Estimates, from a fitted model

# ML-estimated bulk modulus [GPa]; ML-estimated total thermal conductivity [W/(cm K)]; ML-estimated linear expansion coefficient [10⁻⁶ K⁻¹]; ML-estimated highest Raman-active frequency [cm-1]
O6SrTe2 (No. 63) | 93 0.021 11.1 800
AsB2Mo5 | 268 0.22 7.7 560
MnO19V6Zn3 | 85 0.028 8.6 910
MnFe2N | 170 0.11 12.2 580
K2TeSe2 | 18.1 0.009 28.8 220
Zr0.98Ti0.02O0.87 | 190 0.070 8.7 550
Cd4Se7 | 58 0.013 11.6 230
Br3S (No. 63) | 8.9 0.011 36.5 390